At the ML-r²SCAN level, Cu2Ti3La10Ge3O4 (space group P2) shows an estimated band gap of 0.00 eV. According to ML-r²SCAN, BaAuIrO6 (space group P312) has an estimated band gap of 0.29 eV. According to ML-r²SCAN, Mo3V3Ge2 (space group R32) has an estimated band gap of 0.00 eV. At the ML-r²SCAN level, Ag4PdY5 (space group P4/mmm) shows an estimated band gap of 0.00 eV. According to ML-r²SCAN, Hf2AuAl (space group P4/mnc) has an estimated band gap of 0.00 eV. At the ML-r2SCAN+U level, VTaAlO6 (space group P42nm) shows an estimated band gap of 1.52 eV. According to ML-r²SCAN, AlPdBaHf (space group P-3) has an estimated band gap of 0.00 eV. According to ML-r2SCAN+rVV10, C10H11Br3F4NiO (space group P-1) has an estimated band gap of 2.64 eV. According to ML-r²SCAN, SnPbCo3S2 (space group P42/nnm) has an estimated band gap of 0.00 eV. At the ML-r2SCAN+rVV10 level, Li2Br3 (space group R-3c) shows an estimated band gap of 0.00 eV. According to ML-r2SCAN+rVV10, Mg(NH3)2Cl2 (magnesium chloride diammoniate) (space group C2/m) has an estimated band gap of 5.56 eV. At the ML-r²SCAN level, Al4BeRh5 (space group P4/mmm) shows an estimated band gap of 0.00 eV.